Formula & Symmetry & System & Method & Result \\
\hline
Pd$_9$Sb$_2$Te & P4/mmm, no. 123 & (112) face & ML-RPBE & DFT-RPBE OH adsorption energy 0.60 eV \\
ZrY4Ge2 & P31m & (2-1-12) surface & ML-RPBE & DFT-RPBE adsorption energy E$_{ads}$ of N -2.94 eV \\
Fe-Zr-Al compound Fe$_2$ZrAl & Fm$\bar{3}$m, no. 225 & (110) face & ML-RPBE & DFT-RPBE adsorption energy E$_{ads}$ of H -0.79 eV \\
scandium titanium nitride (Sc$_{17}$Ti$_{18}$N$_{36}$) & C2/m, no. 12 & (100) face & an ML model of the study of adsorption in HSE06 (starting from r2SCAN's structures) & H adsorption energy (HSE06) -0.28 eV \\
CdGa$_4$As$_4$S & Cm, no. 8 & (20$\bar{1}$) face & an ML model of the study of adsorption in HSE06+D4 (starting from r2SCAN+rVV10's structures) & hydrogen adsorption energy E$_{ads}$ at the HSE06-D4 level 0.65 eV \\
Ta-Li-Ga compound Ta$_2$Li$_3$Ga & P6$_3$/mmc, no. 194 & (10$\bar{1}$1) face & ML-RPBE & DFT-RPBE CH$_3$ adsorption energy 0.12 eV \\
Ti5Co4In & R-3m & (10-11) surface & an ML model of the study of adsorption in HSE06 (starting from r2SCAN's structures) & H adsorption energy (HSE06) -0.98 eV \\
Sc$_3$O$_2$Mo$_6$Ga$_4$C$_6$ & P$\bar{3}$c1, no. 165 & (0001) face & an ML model of the study of adsorption in HSE06 (starting from r2SCAN's structures) & adsorption energy E$_{ads}$ of CO calculated with the HSE06 hybrid functional -0.52 eV \\
Y-Co-Pb compound Y$_3$Co$_4$Pb$_4$ & Immm, no. 71 & (015) face & ML-RPBE & DFT-RPBE adsorption energy E$_{ads}$ of S -2.20 eV \\
Ca-Co-Sn compound Ca$_2$CoSn$_5$ & I$\bar{4}$2d, no. 122 & (111) face & ML-r2SCAN meta-GGA & ΔE_H* (r2SCAN) -0.32 eV \\
ordered BaGe$_{1.5}$Si$_{0.5}$ & P$\bar{3}$m1, no. 164 & (0001) face & an ML model of the study of adsorption in HSE06+D4 (starting from r2SCAN's structures) & energy of adsorption of H$_2$O from the D4-corrected HSE06 hybrid functional -0.69 eV \\
ZnSn2SiO5 & I4mm & (110) surface & an ML model of the study of adsorption in HSE06 (starting from r2SCAN's structures) & F adsorption energy (HSE06) 0.01 eV \\
LaPdGe & I41md & (112) surface & ML-r2SCAN meta-GGA & CO adsorption energy (r2SCAN) -1.33 eV \\
strontium zinc arsenide (SrZn$_2$As$_2$) & P$\bar{3}$m1, no. 164 & (11$\bar{2}$0) face & an ML model of the study of adsorption in HSE06+D4 (starting from r2SCAN's structures) & oxygen adsorption energy E$_{ads}$ at the HSE06-D4 level 0.39 eV \\
K2V5N8 & P2/m & (001) surface & an ML model of the study of adsorption in HSE06+D4 (starting from r2SCAN's structures) & oxygen adsorption energy E$_{ads}$ at the HSE06-D4 level 0.83 eV \\
Ni2InGeO6 & P1 & (011) surface & ML-RPBE & DFT-RPBE adsorption energy E$_{ads}$ of O 2.71 eV \\
Ba$_3$Mn$_4$In$_4$Ga$_4$Ni & Pmmm, no. 47 & (112) face & an ML model of the study of adsorption in HSE06+D4 (starting from r2SCAN's structures) & energy of adsorption of CO from the D4-corrected HSE06 hybrid functional -1.72 eV \\
Bi5Te7 & C2/m & (001) surface & an ML model of the study of adsorption in HSE06+D4 (starting from r2SCAN's structures) & energy of adsorption of OH from the D4-corrected HSE06 hybrid functional 0.35 eV \\
V$_{12}$CN$_3$ & P312, no. 149 & (0001) face & an ML model of the study of adsorption in HSE06 (starting from r2SCAN+rVV10's structures) & S adsorption energy (HSE06) -3.44 eV \\
Ga$_2$MgSiN$_4$ & P4$_1$22, no. 91 & (210) face & an ML model of the study of adsorption in HSE06+D4 (starting from r2SCAN+rVV10's structures) & oxygen adsorption energy E$_{ads}$ at the HSE06-D4 level 1.06 eV \\
Sn-Ni compound Sn$_2$Ni & Pmma, no. 51 & (111) face & an ML model of the study of adsorption in HSE06+D4 (starting from r2SCAN's structures) & sulfur adsorption energy E$_{ads}$ at the HSE06-D4 level -0.77 eV \\
TiIn8 & I4/mmm & (301) surface & an ML model of the study of adsorption in HSE06+D4 (starting from r2SCAN's structures) & oxygen adsorption energy E$_{ads}$ at the HSE06-D4 level -1.11 eV \\
barium lanthanum antimonide (Ba$_3$La$_2$Sb$_4$) & R3, no. 146 & (2$\bar{1}$$\bar{1}$3) face & ML-r2SCAN meta-GGA & NH$_3$ adsorption energy (r2SCAN) -0.88 eV \\
Sc$_3$Ti$_3$AsC$_2$ & F$\bar{4}$3m, no. 216 & (100) face & ML-r2SCAN meta-GGA & ΔE_H* (r2SCAN) -1.24 eV \\